Estimated by a model fitted to DFT

[ML-r²SCAN+rVV10] film of PtP2(110) (Pa-3) on Sr2Ta2O7(010) (Cmcm): work of separation = 0.68 J/m²
[ML-r²SCAN+rVV10] Zn(0001)/B-type pentoxide-structured Ta2O5(111) (remark: this method failed a lab check: a work of adhesion's change between two substrates): work of separation = 0.41 J/m²
[ML-r²SCAN+rVV10] film of Cu3Sn(001) (Pmmn) on Mg(0001) (P6_3/mmc): work of separation = 1.6 J/m²